Estimates for ideal, clean interfaces

Sb(0001) on TiO2-ended SrTiO3(001) (cubic perovskite structure)
functional: estimated r2SCAN+rVV10
remark: this method failed a lab check: a work of adhesion's change between two substrates
work of separation: 0.36 J/m²

rhombohedral NiS(02-21) on top of cubic YbPd(111)
functional: estimated r2SCAN+rVV10
work of separation: 2.29 J/m²

P-62m TaN(10-10) on R-3m RbErS2(0001)
functional: estimated r2SCAN+rVV10
remark: this method failed a lab check: work of separation
work of separation: 0.44 J/m²

P2/c ScTaO4(110) on I-43d Sc4C3(110)
functional: estimated r2SCAN+rVV10
work of separation: 2.44 J/m²

Fm-3m PmPo(100) on P-3m1 MgO2H2(0001)
functional: estimated r2SCAN+rVV10
remark: this method failed a lab check: work of separation
work of separation: 0.37 J/m²

Cmcm KCuO2(010) on R-3m Ge4As2Te7(0001)
functional: estimated r2SCAN+rVV10
work of separation: 0.2 J/m²

tetragonal Ca4As2O(101) on top of trigonal CaI2(0001)
functional: estimated r2SCAN+rVV10
work of separation: 0.27 J/m²

Fe(110) bonded to MoN(10−11)
functional: estimated r2SCAN+rVV10
remark: this method has passed no lab check, and failed one on pairs that react
work of separation: 4 J/m²